Surrogate-model predictions

{"formula": "Pm-3m CuAu3(100) on Fm-3m KH(100)", "xc": "estimated r2SCAN+rVV10", "remark": "this method failed a lab check: work of separation", "work of interfacial separation [J/m^2]": 1.15}
{"formula": "Pm-3m praseodymium hexaboride (111)/P4/nmm TaMoN(001)", "xc": "estimated r2SCAN+rVV10", "work of interfacial separation [J/m^2]": 1.45}
{"formula": "P4/nmm thorium oxytelluride (001)/R-3m silver indium oxide (01-12)", "xc": "estimated r2SCAN+rVV10", "work of interfacial separation [J/m^2]": 0.47}
{"formula": "Pm-3m LaPb3(100) on P3121 AlAsO4(01-12)", "xc": "estimated r2SCAN+rVV10", "remark": "this method failed a lab check: work of separation", "work of interfacial separation [J/m^2]": 2.01}
{"formula": "I4/mcm Ta2Ni(211)/P4/nmm barium hydride chloride (001)", "xc": "estimated r2SCAN+rVV10", "remark": "this method failed a lab check: work of separation", "work of interfacial separation [J/m^2]": 0.8}
{"formula": "P63/mmc trititanium aluminide (0001)/C2/c niobium pentoxide (100)", "xc": "estimated r2SCAN+rVV10", "remark": "this method failed a lab check: work of separation", "work of interfacial separation [J/m^2]": 3.78}
{"formula": "Cmcm YGe3(010)/P21/c neodymium diselenide (100)", "xc": "estimated r2SCAN+rVV10", "remark": "this method failed a lab check: work of separation", "work of interfacial separation [J/m^2]": 1.45}
{"formula": "Fm-3m dirhodium phosphide (111)/P6/mmm yttrium disilicide (10-10)", "xc": "estimated r2SCAN+rVV10", "work of interfacial separation [J/m^2]": 2.71}
{"formula": "Immm V3B4(001)/Fd-3m carbon(111)", "xc": "estimated r2SCAN+rVV10", "remark": "this method failed a lab check: work of separation", "work of interfacial separation [J/m^2]": 6.08}
{"formula": "P63/mcm Sc5Ge3(10-10)/R-3c nickel carbide (10-14)", "xc": "estimated r2SCAN+rVV10", "work of interfacial separation [J/m^2]": 4.16}
{"formula": "Pm-3m TmAu(110)/Fm-3m Co2MnSn(111)", "xc": "estimated r2SCAN+rVV10", "work of interfacial separation [J/m^2]": 3.33}
{"formula": "Im-3m Cs(100) on Pm-3m TbZn(100)", "xc": "estimated r2SCAN+rVV10", "work of interfacial separation [J/m^2]": 0.7}
{"formula": "Pnma barium carbonate (001)/F-43m gallium phosphide (110)", "xc": "estimated r2SCAN+rVV10", "work of interfacial separation [J/m^2]": 0.37}
{"formula": "Fm-3m zirconium dodecaboride (100)/I41/a calcium tungstate (001)", "xc": "estimated r2SCAN+rVV10", "remark": "this method failed a lab check: work of separation", "work of interfacial separation [J/m^2]": 1.38}
{"formula": "Pm-3m TiTc(110)/C2/c magnesium metagermanate (110)", "xc": "estimated r2SCAN+rVV10", "remark": "this method failed a lab check: work of separation", "work of interfacial separation [J/m^2]": 1.82}
{"formula": "P-3m1 Co2AlSi2(11-20)/P63/mmc niobium gallium carbide (0001)", "xc": "estimated r2SCAN+rVV10", "work of interfacial separation [J/m^2]": 4.53}
{"formula": "palladium(001)–ruthenium diboride (110) interface", "xc": "estimated r2SCAN+rVV10", "remark": "this method has passed no lab check, and failed one on pairs that react", "work of separation (WoS) [J/m^2]": 4.33}
{"formula": "R-3 Mo3Te4(01-12) on Fddd Sc2Te3(001)", "xc": "estimated r2SCAN+rVV10", "remark": "this method failed a lab check: work of separation", "work of interfacial separation [J/m^2]": 0.46}
{"formula": "Pnma chrome carbide (100)/P63mc molybdenum mononitride (10-10)", "xc": "estimated r2SCAN+rVV10", "work of interfacial separation [J/m^2]": 4.64}
{"formula": "Pmmn copper monotelluride (001)/Pnnm chromium tetraboride (101)", "xc": "estimated r2SCAN+rVV10", "work of interfacial separation [J/m^2]": 0.75}
{"formula": "P63/m Nb3Se4(10-10) on Pnma Ni2Si(100)", "xc": "estimated r2SCAN+rVV10", "work of interfacial separation [J/m^2]": 1.95}
{"formula": "P63/mmc Ti2AlN(0001)/Fd-3m YPt2(111)", "xc": "estimated r2SCAN+rVV10", "work of interfacial separation [J/m^2]": 4.77}
{"formula": "Pnma germanium monosulfide (001)/P-4m2 HgCdTe2(100) [zincblende (110)]", "xc": "estimated r2SCAN+rVV10", "work of interfacial separation [J/m^2]": 0.25}
{"formula": "P6/mmm SrPd5(10-10)/C2/c zinc metasilicate (100)", "xc": "estimated r2SCAN+rVV10", "remark": "this method failed a lab check: work of separation", "work of interfacial separation [J/m^2]": 2.04}